{"formula": "CoAl(110) on WB(112) (α-MoB structure)", "xc": "ML-r2SCAN+rVV10", "remark": "this method failed a lab check", "ideal work of separation [J/m2]": 4.01}
{"formula": "Sb(0001)/B-terminated NbB2(0001)", "xc": "ML-r2SCAN+rVV10", "remark": "this method failed a lab check", "ideal work of separation [J/m2]": 0.93}
{"formula": "Re(0001)/TiN(001)", "xc": "ML-r2SCAN+rVV10", "remark": "this method failed a lab check", "ideal work of separation [J/m2]": 2.77}
{"formula": "Tl(0001) on Mo2B(101) (CuAl2 structure)", "xc": "ML-r2SCAN+rVV10", "remark": "this method failed a lab check", "ideal work of separation [J/m2]": 2.12}
{"formula": "CuZn(110)/CaMoO4(112)", "xc": "ML-r2SCAN+rVV10", "remark": "this method failed a lab check", "ideal work of separation [J/m2]": 0.58}
{"formula": "W(110)/Ta-terminated ε-TaN-structured TaN(0001)", "xc": "ML-r2SCAN+rVV10", "remark": "this method failed a lab check", "ideal work of separation [J/m2]": 6.48}
{"formula": "Ag(001)/Ni2B(101)", "xc": "ML-r2SCAN+rVV10", "remark": "this method failed a lab check", "ideal work of separation [J/m2]": 2.73}
{"formula": "Re(0001)/Mo-terminated Mo3Si(001)", "xc": "ML-r2SCAN+rVV10", "remark": "this method failed a lab check", "ideal work of separation [J/m2]": 4.53}